Surrogate-model predictions

{"formula": "Nb6C5(110)/Ir2Si(001) interface", "xc": "ML-predicted r²SCAN+rVV10", "work of separation [J/m²]": 4.21}